compound	space group	system	functional	formation energy [eV]
Y2CuZn	Fm-3m	neutral Cu vacancy, Cu-rich	ML-r2SCAN	0.81